Machine-learning estimates, not calculations

Compound, Functional, Remark, Work of separation W_sep [J m-2]
Tc(0001) grown on ZnCN₂(110), estimated r²SCAN+rVV10, this method failed a lab check: work of separation, 1.3
YAg(111) grown on HgCdO₂(111̄), estimated r²SCAN+rVV10, this method failed a lab check: work of separation, 3.2
K₂Se₃(110) grown on AlGaN₂(010) [wurtzite (10-10)], estimated r²SCAN+rVV10, -, 0.6
IrSi(011) grown on TbHg(100), estimated r²SCAN+rVV10, -, 3.6
P63/mmc TaS2(0001) on R-3m RbDyO2(10-11), estimated r²SCAN+rVV10, this method failed a lab check: work of separation, 0.5
Fm-3m ScSe(100) on I-4 Cu2ZnSnS4(001), estimated r²SCAN+rVV10, this method failed a lab check: work of separation, 1.6
ThNi₂(101̄1) grown on Ru₄Si₃(001), estimated r²SCAN+rVV10, -, 4.1
Pt(100) grown on BaWO₄(001), estimated r²SCAN+rVV10, this method failed a lab check: work of separation, 0.8
Ti₃O(0001) grown on V₆C₅(0001), estimated r²SCAN+rVV10, -, 6.6
Zr₃Al₃C₅(0001) grown on tetragonal MoO₂(101), estimated r²SCAN+rVV10, -, 3.3
RbAlF₄(100) grown on BaTe₂(101), estimated r²SCAN+rVV10, -, 0.4
SrHg(110) grown on BaSiO₃(001), estimated r²SCAN+rVV10, this method failed a lab check: work of separation, 0.9